These calculated values have been blurred a little, so none is exact.

The short answer is that the approximate PBE0 charge-state transition level (1+/0) referenced to the VBM for Mg at the Sn position (Mg_Sn) in rutile tin dioxide (P4_2/mnm) (remark: the host may rearrange around Mg_Sn(+1)) is 1.25 eV.
Our approximate HSE06 hybrid DFT estimate of the E_bind (EF at the CBM, positive means attraction) for a complex of Cd at the Ga position and Cd at the Ga position (Cd_Ga–Cd_Ga) in GaP (gallium phosphide) is about -0.2 eV.
The E_bind (neutral pair from neutral constituents, positive means attraction) for a complex of an interstitial Li atom and La at the Hf position (Li_i–La_Hf) in monoclinic hafnium oxide (P2_1/c), according to approximate HSE06 hybrid DFT, is about 5.4 eV.
We consider a CaO2 (001)/AlN (11-20) heterostructure, for which the approximate r2SCAN+rVV10 with HSE06 band edges valence band offset of the film with respect to the substrate is about -1.1 eV.
We consider Zn_Al or Zn_In at the In0.5Al0.5As/InP(001) interface (sheet concentration of 1.43×10¹⁴ atoms/cm²), for which the approximate HSE06 hybrid DFT segregation energy from bulk InP is -0.13 eV.
The approximate r2SCAN (VASP, relaxed) result for the change in n-type Schottky barrier height of Ga for Ge in plane 1 (site 1, with 1 Ti and 4 Ge as neighbours) at a contact of amorphous Ti0.50Ge0.50 on Ge, sample 1 is -0.04 eV.
Question: For the a-Al2O3–crystalline Ti3MoN4 interface, interfacial oxygen 2 nm⁻² (remark: a learned potential made the glass), what is the W_sep (unrelaxed) in approximate r2SCAN meta-GGA? Answer: about 2.41 J m⁻².
With the approximate r2SCAN+rVV10 with HSE06 band edges functional, the conduction band offset of the top layer with respect to the bottom layer for GeH on PbI2 works out to about 1.16 eV.
[approximate r2SCAN meta-GGA] The migration barrier in all three dimensions for P interstitial migration in rhombohedral lanthanum aluminate (-1 charge state) (remark: r2SCAN's barrier changed by -0.32 eV from the smaller supercell to the larger, so it may not be converged in the cell's size) is about 1.43 eV.
For Cu3Ga on amorphous HfO2 (remark: a learned potential made the glass; doubtful), we find the approximate r2SCAN with HSE06 band edges hole barrier height to be about 3.75 eV.
Note on an AgScSe2 (10-10)/Ag2GeS3 (010) heterostructure: conduction band offset of the film with respect to the substrate with approximate r2SCAN+rVV10 with HSE06 band edges is about 0.1 eV.
Question: For a complex of an interstitial H atom and Sc at the Hf position (H_i–Sc_Hf) in ferroelectric orthorhombic hafnium oxide, what is the E_bind (neutral pair from neutral constituents, positive means attraction) in approximate HSE06 hybrid DFT? Answer: 5.10 eV.
Approximate r2SCAN meta-GGA puts the E_bind (Mo_W× + V_W′ ⇌ (Mo_W-V_W)′, positive means attraction) for a complex of a W-site vacancy and Mo at the W position (V_W–Mo_W) in 2H-tungsten diselenide at about -0.2 eV.
The approximate r2SCAN meta-GGA data give the relative energy when substituting for Si in the bulk-like region of Si (main interface site = 0) for the Ge/Si(001) heterojunction with Te on an interfacial Ge or Si site (sheet concentration of 1.69×10¹⁴ atoms/cm²) as 0.04 eV.
The approximate HSE06 hybrid DFT data give the transfer energy from bulk Ge to bulk Si0.5Ge0.5 for Li_i at the Si0.5Ge0.5/Ge(001) heterointerface (sheet concentration of 1.55×10¹⁴ atoms/cm²) (remark: the alloy is an ordered stand-in) as about -0.28 eV.
